# Approximate values from a learned model for real and hypothetical materials

With ML-r2SCAN, we obtain for SrSiH6 in R-3m a hole effective mass m_h* of 0.80 mₑ.
With ML-r2SCAN, we obtain for Sn4Ag3CaAu2 in P-4m2 an E_f of -0.17 eV atom⁻¹.
Calculations on C3H3NO2S2 in P21/c with ML-r2SCAN+rVV10 yield an estimated band gap of 2.46 eV.
With ML-r2SCAN, we obtain for TiPt8 on β-Ga2O3(-201) an energy per unit interface area of 1.21 J m⁻².
With ML-r2SCAN, we obtain for Rh alloyed with Te (T = 900 K) a segregation free energy at grain boundaries (ΔF_seg) of -0.90 eV.
Calculations on the a-YO0.91N0.39/silicon heterojunction with ML-r2SCAN with hybrid band edges (remark: a learned potential made the glass; this method failed a lab check) yield a conduction-band edge of the insulator above that of the semiconductor of 0.98 eV.
Calculations on an YCu5(0001) (P6/mmm)/HgCdTe2(100) (P-4m2) [zincblende (110)] stack with ML-r2SCAN+rVV10 with HSE06 band edges (remark: this method failed a lab check) yield an E_c − E_F at the interface of -0.39 eV.
Calculations on amorphous Sb30As19Te51 with an ML model of a learned potential yield a ρ of 5.87 g/cc.
Calculations on the yttrium(10-10)/ML bismuth oxybromide junction with ML-r2SCAN+rVV10 with HSE06 band edges (remark: this method failed a lab check) yield an E_c − E_F at the interface of -0.59 eV.
With ML-r2SCAN, we obtain for Y2SrS4 in Pnma an isotopically pure average lattice thermal conductivity at room temperature (r2SCAN, BTE) of 2.55 W/m·K.
Calculations on YEu(PO4)2 in I-4m2 (at 300 K) with ML-r2SCAN yield a lattice contribution to thermal conductivity in the isotopically pure limit of 8.0 W/m·K.
Calculations on lithium antimonide (110) (Fm-3m) grown on boron phosphide (111)B (F-43m) with ML-r2SCAN+rVV10 (remark: this method failed a lab check) yield an interfacial work of separation of 1.52 J m⁻².
With an ML model of a dielectric-dependent hybrid + SOC, we obtain for the β-AlGaO3/β-Al0.5In0.5GaO3 interface, (−201) orientation, at the in-plane lattice constant of β-Ga2O3 (remark: this method failed a lab check) a valence-band edge of the first layer above that of the second layer of -0.58 eV.
Calculations on AuBiTe in P-3 with ML-r2SCAN+rVV10 yield a bulk modulus K of 45.9 GPa.
With ML-r2SCAN+U, we obtain for BaCrP2O7 in P-1 a bulk modulus K of 57 GPa.
Calculations on a Ga2PoSe2(100) slab in I41md with ML-r2SCAN+rVV10 yield a surface energy σ of 0.54 J m⁻².
With ML-r2SCAN, we obtain for Sr2SiO4 in P-3m1 (temp. 300 K) a lattice contribution to thermal conductivity in the isotopically pure limit of 2.29 W/m·K.
Calculations on hafnium disulfide (0001) (P-3m1) grown on yttrium orthoaluminate (100) (Pnma), fit 2 with ML-r2SCAN+rVV10 (remark: this method failed a lab check) yield an interfacial work of separation of 0.40 J m⁻².
With ML-RPBE, we obtain for a Co6ZrGe6(11-22) slab in P6/mmm a ΔE_ads(OH) at the RPBE level of -0.73 eV.
Calculations on a neutral S-site vacancy in SnAgTeS4 in Imma (in the sulfur-rich limit) with ML-r2SCAN yield a formation energy E_f of 0.50 eV.
Calculations on Co76Ta21Al3 amorphous alloy with ML-r2SCAN (remark: a learned potential made the glass; the modulus is about 15% above a fully relaxed glass's) yield a Young's modulus of 168 GPa.
With ML-r2SCAN, we obtain for a spinel Mg2GeO4(331) slab an ionisation energy of 6.54 eV.
Calculations on the crystalline Nb3Au/a-HfO2 interface with ML-r2SCAN (remark: a learned potential made the glass) yield an unrelaxed work of adhesion of 2.92 J m⁻².
With ML-PBEsol+U, on the structure from r2SCAN+rVV10, we obtain for SnMnCs2Te4 in Fddd an electronic dielectric constant of 6.28.